| crystal | method | remark | n-type barrier height [eV] |
|---|---|---|---|
| cubic ZrN(100) deposited on orthorhombic Ca₂SiO₄(010), fit 2 | ML-r2SCAN+rVV10 with HSE06 band edges | this method failed a lab check | 1.0 |
| Pm-3m PdCu3(100) on P-3m1 ZrSe2(0001) | ML-r2SCAN+rVV10 with HSE06 band edges | this method failed a lab check | 0.1 |
| orthorhombic Ni₂Si(001) deposited on trigonal SrZn₂P₂(0001) | ML-r2SCAN+rVV10 with HSE06 band edges | this method failed a lab check | 0.7 |
| cubic ErSb(100) deposited on cubic Mg₃P₂(100) | ML-r2SCAN+rVV10 with HSE06 band edges | this method failed a lab check; 4f levels left out | 0.8 |
| monoclinic MoTe₂(001) deposited on tetragonal CdSiAs₂(101) | ML-r2SCAN+rVV10 with HSE06 band edges | this method failed a lab check | 1.2 |
| hexagonal Ti₂AlC(0001) deposited on tetragonal Sr₄As₂O(001) | ML-r2SCAN+rVV10 with HSE06 band edges | this method failed a lab check | -0.2 |
| hexagonal Nb₅N₆(0001) deposited on cubic YNiSb(110) | ML-r2SCAN+rVV10 with HSE06 band edges | this method failed a lab check | 0.2 |
| Fm-3m Ag(111) on Fm-3m NaI(100) | ML-r2SCAN+rVV10 with HSE06 band edges | this method failed a lab check | 1.9 |
| tetragonal TiAl₃(112) deposited on cubic AlP(110) | ML-r2SCAN+rVV10 with HSE06 band edges | this method failed a lab check | 0.6 |
| hexagonal WN(0001) deposited on cubic BeS(100) | ML-r2SCAN+rVV10 with HSE06 band edges | this method failed a lab check | 1.7 |
| P-6m2 NbN(10-11) on F-43m AlSb(110) | ML-r2SCAN+rVV10 with HSE06 band edges | this method failed a lab check | 1.0 |
| orthorhombic Ni₃B(010) deposited on orthorhombic Sr₂PdO₃(001) | ML-r2SCAN+rVV10 with HSE06 band edges | this method failed a lab check | 0.5 |